1T-TaS2/1L MoTe2 was studied in ML-r²SCAN+rVV10, where its work per unit area to rigidly separate the interface equals 0.3 J/m^2.